Neither calculated nor measured, every value below is a machine-learned model's estimate of what the named method would find. Some random noise has been added.

For a system consisting of Pt(111) in contact with wurtzite-type ZnO(10-10) across an interface containing 0.87 ML of F (remark: not checked against measurements), the surrogate r2SCAN relaxed work of separation is 1.4 J/m².
Surrogate r2SCAN+rVV10 work of separation after relaxation for the Ni(111)/Hf-ended SrHfO3(010) (orthorhombic perovskite structure) interface with 1.2e15 atoms/cm² of H (remark: this method failed a lab check: a work of adhesion's change between two substrates): 0.88 J/m².
The surrogate r2SCAN prediction for the relaxed work of separation (cost per unit area of detaching the film, with the impurity on the more favourable face) of CrB-type VB(111) coated with Co(0001), with 5.7e14 H atoms per square centimetre at the boundary (remark: not checked against measurements) is 4.39 J/m2.
For a layer of Fe(110) on a substrate of Ni2B(101) (CuAl2 structure) with N impurities at 2.4e14 cm⁻² sandwiched between them (remark: this method has passed no lab check, and failed one on pairs that react), the surrogate r2SCAN+rVV10 work of separation (relaxed, with the impurity staying on whichever surface gives the lower energy) is 4.1 J/m².
Checked the surrogate r2SCAN+rVV10 relaxed work of adhesion for RuB2(110) (ruthenium diboride structure) covered first with F impurities at 7.6e14 cm⁻² and then with Ir(111) (remark: this method has passed no lab check, and failed one on pairs that react) and got about 0.31 J/m2.
